# ML estimates for real and hypothetical materials (not calculations)

ML-r²SCAN shifted to the HSE06 gap run on IrSmO3 (Pnma, No. 62) finished: RI at 589 nm (along c) = 2.8
ML-r²SCAN+rVV10 shifted to the HSE06 gap run on Hg3Zn9Al2MnSe16 (Pca21, No. 29) finished: RI at 589 nm (along c) = 2.8
ML-r²SCAN+U shifted to the HSE06 gap run on TcCo7O5F13 (P-4n2, No. 118) finished: RI at 589 nm (along c) = 2.0
ML-r²SCAN+rVV10 shifted to the HSE06 gap run on CsSiSe4 (P212121, No. 19) finished: RI at 589 nm (along c) = 2.5
ML-r²SCAN shifted to the HSE06 gap run on Ta2NdLiO7 (P4/mmm, No. 123) finished: RI at 589 nm (along c) = 2.1
ML-r²SCAN shifted to the HSE06 gap+SOC run on Bi2Se2IBr (P3m1) finished: RI at 589 nm (along c) = 3.5
ML-r²SCAN+rVV10 shifted to the HSE06 gap run on PaCs3Te4 (Cmmm, No. 65) finished: RI at 589 nm (along c) = 2.9
ML-r²SCAN+rVV10 shifted to the HSE06 gap run on CdS2 (Pmn21, No. 31) finished: RI at 589 nm (along c) = 2.7